# Estimates from a network trained on simulations for materials that may not exist

InxAl1−xSb (x = 0.375)–InxAl1−xSb (x = 0.3125) heterointerface, strained to InAs0.75Sb0.25 (001) by ML-HSE06+SOC (remark: this method failed a lab check) → conduction band offset ΔE_c (positive if lower in the first layer) 0.04 eV